## Sn<sub>2</sub>Al<sub>9</sub>Fr<sub>4</sub>As<sub>7</sub>S<sub>9</sub> (space group No. 198)
ML-r2SCAN and r2SCAN+rVV10 results
static k value: 9.8

## ErAs on AlN(0001)
ML-r2SCAN with HSE06 band edges results
remark: this method failed a lab check; 4f levels left out
φ<sub>Bn</sub>: 2.53 eV

## ZnTe(110) on an AgGaSe<sub>2</sub>(110) substrate
ML-r2SCAN+rVV10 results
remark: this method failed a lab check
W<sub>sep</sub>: 0.61 J/m²

## BaO<sub>2</sub>(001) on a SiC<sub>2</sub>N<sub>4</sub>(110) substrate
ML-r2SCAN+rVV10 results
remark: this method failed a lab check
W<sub>sep</sub>: 0.26 J/m²

## MnLi<sub>4</sub>B<sub>6</sub>N<sub>4</sub> (space group No. 9)
ML-DD-RSH-CAM with spin-orbit coupling results
predicted bandgap energy: 1.55 eV

## Mn<sub>6</sub>H<sub>5</sub>SrNa<sub>2</sub>O (space group No. 14)
ML-r2SCAN+rVV10 results
predicted bandgap energy: 0.22 eV

## Mo<sub>7</sub>Ho<sub>3</sub>Sr<sub>2</sub>Br<sub>3</sub>O<sub>26</sub> (space group No. 2)
ML-DFT-r2SCAN results
electron effective mass m*: 8.4 m₀

## a-(Nb<sub>2</sub>O<sub>5</sub>)<sub>0.51</sub>(Al<sub>2</sub>O<sub>3</sub>)<sub>0.49</sub>
ML-r2SCAN+rVV10 results
remark: a learned potential made the glass
elastic modulus (E): 101 GPa

## Pt<sub>9</sub>Pd<sub>6</sub>Ni<sub>24</sub>Ga<sub>3</sub>Y<sub>14</sub> (space group No. 115)
ML-DFT-r2SCAN results
formation energy: -0.66 eV per atom

## In0.0625Al0.875Ga0.0625N/In0.1875Ga0.8125N on Al0.625Ga0.375N(10−10)
ML-HSE06 + spin-orbit coupling results
remark: this method failed a lab check
barrier height for electrons going from In<sub>0.0625</sub>Al<sub>0.875</sub>Ga<sub>0.0625</sub>N to In<sub>0.1875</sub>Ga<sub>0.8125</sub>N: -1.25 eV

## YC<sub>2</sub> on GaAs(110)
ML-DFT-r2SCAN results
interface energy: -0.22 J/m²

## GeV<sub>2</sub>O<sub>7</sub> (space group No. 4), neutral vacancy on the oxygen sublattice, O-rich conditions
ML-DFT-r2SCAN results
formation energy: 3.13 eV

## InSbS4 (space group I-4), (100) surface, from the bulk band edges
ML-r2SCAN+rVV10 results
ionization energy: 6.78 eV

## Sr<sub>3</sub>Ge<sub>2</sub>As<sub>4</sub> (space group No. 2)
ML-r2SCAN and r2SCAN+rVV10 results
static k value: 15.3

## Cu<sub>2</sub>SrGeS<sub>4</sub> (space group No. 29)
ML-r2SCAN+rVV10 results
predicted bandgap energy: 1.48 eV

## SnAlNdO<sub>5</sub> (space group No. 14), (100) facet, from the bulk band edges
ML-DFT-r2SCAN results
remark: 4f levels left out
ionization energy: 6.62 eV

## SnSb<sub>2</sub>Te<sub>4</sub>(0001)/LaSF(001) interface
ML-r2SCAN+rVV10 with HSE06 band edges results
barrier height for holes going from SnSb<sub>2</sub>Te<sub>4</sub> to LaSF: 2.04 eV

## Pt<sub>12</sub>AgPd<sub>11</sub>Y<sub>9</sub>Li<sub>15</sub> (space group No. 143)
ML-r2SCAN+rVV10 results
formation energy: -0.79 eV per atom

## Cu<sub>3</sub>PPd<sub>3</sub>NO<sub>13</sub> (space group No. 62)
ML-r2SCAN+U and HSE06 results
static k value: 11.4

## Pu<sub>3</sub>CdRb<sub>2</sub>O<sub>12</sub> (space group No. 1)
ML-HSEsol results
formation energy: -2.21 eV per atom

## Ni<sub>5</sub>MgB<sub>2</sub> (space group No. 71)
ML-DFT-r2SCAN results
incompressibility: 189 GPa

## Tl6Bi5S4I12F (space group P21), (001) surface
ML-DFT-r2SCAN results
ionization energy: 6.02 eV

## LiK<sub>2</sub>CsBr<sub>4</sub> (space group No. 63), vacancy-mediated potassium self-diffusion, ion charge: 1, path: the easiest
ML-r2SCAN+rVV10 on a learned potential's paths results
migration energy: 0.39 eV

## YGeF7 (space group P21/c)
ML-DFT-r2SCAN results
m<sub>h</sub>*: 20.8 m₀